- SrZnBr4 (I41/a, No. 88): ML-r²SCAN mean lattice thermal conductivity with one isotope of each element at 300 K by the Boltzmann equation in r2SCAN 0.83 W/(m K)
- Zn2PdF6 (P42/mnm, No. 136), evaluated at temperature T = 300 K: ML-r2SCAN+U isotopically pure lattice thermal conductivity 6.3 W/(m K)
- Li2Te (P4/nmm, No. 129), evaluated at temperature T = 300 K: ML-r2SCAN+rVV10 isotopically pure lattice thermal conductivity 4.6 W/(m K)
- Sr6CdSn(FeO3)6 (R-3, No. 148), evaluated at temperature T = 300 K: ML-r²SCAN isotopically pure lattice thermal conductivity 1.68 W/(m K)
- SrO3 (Aea2), at 300 K: ML-r²SCAN isotopically pure lattice thermal conductivity 2.27 W/(m K)
- CaGeAsP (Cc, No. 9), temperature: 300: ML-r2SCAN+rVV10 mean lattice thermal conductivity with one isotope of each element at 300 K by the Boltzmann equation in r2SCAN 1.40 W/(m K)
- Sr2MgCoH7 (I4mm), at 300 K: ML-r²SCAN isotopically pure lattice thermal conductivity 6.0 W/(m K)
- Lu4Zr3O12 (C2/m), temperature: 300: ML-r²SCAN mean lattice thermal conductivity with one isotope of each element at 300 K by the Boltzmann equation in r2SCAN 5.6 W/(m K)